{"compound": "osmium(0001)/lithium fluoride (001) (rock salt structure) interface", "method": "ML-r2SCAN+rVV10 with HSE06 band edges", "electron barrier [eV]": 6.63}
{"compound": "Pd(111) on LaPO4(010) (monazite structure)", "method": "ML-r2SCAN+rVV10 with HSE06 band edges", "electron barrier [eV]": 4.29}
{"compound": "copper(111)/zinc aluminate (001) (spinel structure) interface", "method": "ML-r2SCAN+rVV10 with HSE06 band edges", "electron barrier [eV]": 2.64}
{"compound": "iron(110)/calcium molybdate (112) (scheelite structure) interface", "method": "ML-r2SCAN+rVV10 with HSE06 band edges", "electron barrier [eV]": 0.64}
{"compound": "iridium(001)/scandium disilicate (110) (thortveitite structure) interface", "method": "ML-r2SCAN+rVV10 with HSE06 band edges", "electron barrier [eV]": 2.47}
{"compound": "tungsten(110)/calcium carbonate (10−14) (calcite structure) interface", "method": "ML-r2SCAN+rVV10 with HSE06 band edges", "electron barrier [eV]": 3.24}
{"compound": "nickel monoaluminide (110)/magnesium titanate (0001) (ilmenite structure) interface", "method": "ML-r2SCAN+rVV10 with HSE06 band edges", "electron barrier [eV]": 1.34}
{"compound": "rhodium(111)/yttrium phosphate (100) (zircon structure) interface", "method": "ML-r2SCAN+rVV10 with HSE06 band edges", "electron barrier [eV]": 4.04}
{"compound": "yttrium(0001)/bismuth oxide (−101) (bismite structure) interface", "method": "ML-r2SCAN+rVV10 with HSE06 band edges", "electron barrier [eV]": 1.08}
{"compound": "scandium trialuminide (111)/Li-terminated lithium aluminate (101) (γ-LiAlO2 structure) interface", "method": "ML-r2SCAN+rVV10 with HSE06 band edges", "electron barrier [eV]": 2.02}
{"compound": "Al3Sc(111) on NaTaO3(001) (orthorhombic perovskite structure)", "method": "ML-r2SCAN+rVV10 with HSE06 band edges", "electron barrier [eV]": -0.04}
{"compound": "rhenium(0001)/tantalum(V) nitride (011) (pseudobrookite structure) interface", "method": "ML-r2SCAN+rVV10 with HSE06 band edges", "electron barrier [eV]": 0.28}
{"compound": "Sc(0001) on BiOCl(001) (matlockite structure)", "method": "ML-r2SCAN+rVV10 with HSE06 band edges", "electron barrier [eV]": 0.21}
{"compound": "V(110) on SrSnO3(001) (orthorhombic perovskite structure)", "method": "ML-r2SCAN+rVV10 with HSE06 band edges", "electron barrier [eV]": -0.25}
{"compound": "Bi(0001) on LiAlO2(100) (γ-LiAlO2 structure)", "method": "ML-r2SCAN+rVV10 with HSE06 band edges", "electron barrier [eV]": 2.78}
{"compound": "Pt(001) on SrF2(110) (fluorite structure)", "method": "ML-r2SCAN+rVV10 with HSE06 band edges", "electron barrier [eV]": 4.99}